Estimates, from a fitted model

For each compound: ML-estimated band gap [electron volts]; ML-estimated Debye temperature Θ_D [K]; ML-estimated thermal conductivity k [W/(cm K)]; ML-estimated bulk modulus [GPa]
Pb5Sb6S14: 1.4 189 0.008 32.0
MnSi2: 0.62 729 0.10 152
Ba2DyInS5: 2.9 251 0.010 52
BaCaMo2O8: 4.4 333 0.030 64
La2Ge(SeO)2: 2.0 262 0.016 68
SbP: 0.8 253 0.09 42.0
BiSBr0.99Cl0.01: 1.9 148 0.008 26.4
Nd2.96Tm0.04GaO6: 5.0 392 0.028 137